Estimates, from a fitted model

Columns: ML-estimated direct gap [electronvolts]; ML-estimated volume per atom [Å³]; ML-estimated α_L [10⁻⁶ K⁻¹]
Sr9Sb3B2N5 = 1.45, 24.7, 14
Cd2ZnMgS4 = 3.39, 22.9, 5.3
Fm-3m Cs2AgBiBr2.2I3.8 = 2.16, 40.6, 27
Cu0.9Ag0.1In5S8 = 1.63, 22.4, 10
bromine(V) oxide (Br2O5) = 4.02, 15.94, 44
GaP0.9Sb0.1 = 2.05, 21.0, 5.1
CoCrO3 = 1.55, 9.87, 10
Al3LaCa4O10 = 6.16, 13.11, 8
Pb3Te2Br2 = 1.30, 33.7, 22
PSbSe3 = 1.43, 26.3, 17
Ge2STe = 1.04, 24.0, 14
Rb6Ba4Cu12S13 = 2.11, 23.0, 22
ScTe3Se = 0.73, 28.3, 15
SnCuTmTe3 = 0.78, 28.0, 14
ordered RbTe0.25Se0.75 = 1.92, 39.4, 31